The following values are all machine-learning estimates of the named functional's results, rather than calculations or measurements. Some random noise has been added.

Evaluating the pairing energy (neutral pair from neutral constituents, positive means attraction) for interstitial Cu next to interstitial vanadium in monoclinic ZrO2 (P21/c) with estimated HSE06 gives about 0.0 eV.
The entry for the (Li_B + Na_i) complex in h-BN (P6_3/mmc, #194) records the estimated HSE06 binding energy of the complex (energy cost of separating the pair) for neutral defects as 5.6 eV.
The estimated HSE06 result for the pair binding energy for neutral defects (isolated defects minus complex) of interstitial Pd next to interstitial Pt in HfSiO4 (I41/amd) is 1.90 eV.
Estimated HSE06 binding energy for neutral pair from neutral constituents (isolated defects minus complex) for an interstitial sulfur atom adjacent to a vacancy on the oxygen sublattice in cubic Y₂O₃ (Ia-3): 8.1 eV.
In the case of the Te$_{C}$–Nb$_{Si}$ center in 4H-SiC, the binding energy E$_b$ for neutral defects (isolated defects minus complex) from estimated HSE06 is 1.0 eV.
Evaluating the binding energy (positive if they attract) (between neutral defects) for a pair made of Ru in an interstitial position and Mo in an interstitial position (Ruᵢ–Moᵢ) in monoclinic HfO₂ with estimated HSE06 gives 0.9 eV.
Within estimated HSE06, the pairing energy for neutral pair from neutral constituents (energy released on pairing) for Ca on Ga's site next to interstitial Co in β-Ga2O3 (C2/m) comes to about 4.1 eV.
As for Hf in an interstitial position complexed with substitutional N on the As site in zincblende gallium monoarsenide (F-43m), the binding energy (positive if they attract) (between neutral defects) with estimated HSE06 comes out at 1.3 eV.
Next is a pair made of interstitial B and a H atom occupying an O lattice site (B_i–H_O) in rutile (titanium dioxide), where estimated HSE06 puts the complex binding energy for neutral defects (> 0 is attractive) at 1.1 eV.
Entry for Cl on O's site next to interstitial B in ceria (CeO2) (Fm-3m): estimated HSE06 binding energy (positive means attraction) for neutral defects = about -0.01 eV.
Modelling Ba on Ga's site next to Cl on As's site in zinc-blende GaAs (F-43m) with estimated HSE06, one finds that the binding energy (positive if they attract) (between neutral defects) is 2.7 eV.
For the binding energy (positive if they attract) (between neutral defects) for a N–Cu defect pair (N_O–Cuᵢ) in rhombohedral lanthanum aluminate, the estimated HSE06 value is 3.9 eV.
With exchange and correlation described by estimated HSE06, the binding energy (positive if they attract) (between neutral defects) for the (Co_Al–Cu_i) defect complex in θ-Al2O3 is about 1.4 eV.
In the estimated HSE06 description of the Bi_Se–Ge_W complex in 2H-tungsten diselenide (P63/mmc), the binding energy (positive if they attract) (between neutral defects) is 0.6 eV.
The predicted pair binding energy (neutral defects, energy released on pairing) for a nickel interstitial defect next to a nickel interstitial defect (Ni_i–Ni_i) in cubic O3Y2 (Ia-3), using estimated HSE06, is 1.1 eV.
In the estimated HSE06 description of interstitial iron next to a silicon vacancy in HfSiO4 (I41/amd, No. 141), the binding energy (positive if they attract) (between neutral defects) is 10.3 eV.
As for a vacancy of Al next to interstitial Mn in rhombohedral LaAlO3 (R-3c), the binding energy E_b for neutral defects (isolated defects minus complex) with estimated HSE06 comes out at 9.4 eV.
